Estimates for ideal, clean interfaces

At the ML-predicted r2SCAN+rVV10 level, Rh(001) on TaB(111) (CrB structure) (remark: this method has passed no lab check, and failed one on pairs that react) shows a work of separation W_sep of 5.8 J m-2. At the ML-predicted r2SCAN+rVV10 level, Fe(110) on NiGe(111) (MnP structure) (remark: this method has passed no lab check, and failed one on pairs that react) shows a work of separation W_sep of 3.4 J m-2. According to ML-predicted r2SCAN+rVV10, cubic RuAl (110)/orthorhombic CaPtO3 (110) (remark: this method failed a lab check: work of separation) has a work of separation W_sep of 3.8 J m-2. At the ML-predicted r2SCAN+rVV10 level, cubic SmRh (100)/tetragonal BaWO4 (001) (remark: this method failed a lab check: work of separation) shows a work of separation W_sep of 1.4 J m-2. At the ML-predicted r2SCAN+rVV10 level, cubic InTe (111)/cubic LaB6 (111) shows a work of separation W_sep of 0.8 J m-2. According to ML-predicted r2SCAN+rVV10, Pm-3m YZn(111) on P63/mmc Mg(0001) has a work of separation W_sep of 2 J m-2. At the ML-predicted r2SCAN+rVV10 level, Pnma NiSi(001) on Cmcm NiB(010) shows a work of separation W_sep of 3.1 J m-2. According to ML-predicted r2SCAN+rVV10, hexagonal SrPd5 (10-10)/orthorhombic Ag3Sn (100) has a work of separation W_sep of 2.8 J m-2. According to ML-predicted r2SCAN+rVV10, Al (111)/WO3 (−101) (monoclinic tungsten trioxide type) (remark: this method failed a lab check: a work of adhesion's change between two substrates) has a work of separation W_sep of 1.2 J m-2. At the ML-predicted r2SCAN+rVV10 level, rhombohedral Sb2TeSe2 (0001)/cubic InP (111)B shows a work of separation W_sep of 0.3 J m-2. According to ML-predicted r2SCAN+rVV10, rhombohedral Ti2O3 (11-20)/orthorhombic V3B4 (001) has a work of separation W_sep of 3.6 J m-2. At the ML-predicted r2SCAN+rVV10 level, hexagonal MgB2 (10-10)/tetragonal NbGa3 (101) shows a work of separation W_sep of 3.4 J m-2. According to ML-predicted r2SCAN+rVV10, Pm-3m Sr3SnO(100) on R-3m Bi2Te2Se(0001) (remark: this method failed a lab check: work of separation) has a work of separation W_sep of 1.1 J m-2. According to ML-predicted r2SCAN+rVV10, trigonal ZrS2 (0001)/monoclinic Te2O5 (10-1) has a work of separation W_sep of 0.2 J m-2. At the ML-predicted r2SCAN+rVV10 level, tetragonal MoB (001)/cubic Cs2PtCl6 (100) (remark: this method failed a lab check: work of separation) shows a work of separation W_sep of 0.2 J m-2. At the ML-predicted r2SCAN+rVV10 level, cubic Si (110)/rhombohedral RbNdO2 (10-14) shows a work of separation W_sep of 0.9 J m-2. At the ML-predicted r2SCAN+rVV10 level, rhombohedral PtCoO2 (0001)/tetragonal Hf3Te2 (001) shows a work of separation W_sep of 2.3 J m-2. At the ML-predicted r2SCAN+rVV10 level, orthorhombic Pd7Se4 (110)/hexagonal Mg (0001) shows a work of separation W_sep of 2.5 J m-2. According to ML-predicted r2SCAN+rVV10, W (111) [Pm-3n]/rhombohedral Ba2NF (0001) (remark: this method failed a lab check: work of separation) has a work of separation W_sep of 1.6 J m-2. According to ML-predicted r2SCAN+rVV10, tetragonal TiGa3 (112)/tetragonal CuAu (001) has a work of separation W_sep of 3 J m-2. At the ML-predicted r2SCAN+rVV10 level, tetragonal NbAs (001)/trigonal GeO2 (10-11) (remark: this method failed a lab check: work of separation) shows a work of separation W_sep of 3.9 J m-2. According to ML-predicted r2SCAN+rVV10, rhombohedral Ga2O3 (01-12)/rhombohedral MgPdF6 (01-12) has a work of separation W_sep of 0.8 J m-2. According to ML-predicted r2SCAN+rVV10, cubic Cs (100)/monoclinic Gd3BiO3 (100) (remark: this method failed a lab check: work of separation) has a work of separation W_sep of 1.1 J m-2. At the ML-predicted r2SCAN+rVV10 level, cubic CoAl2O4 (100)/SiO2 (001) [I-42d] shows a work of separation W_sep of 2.8 J m-2.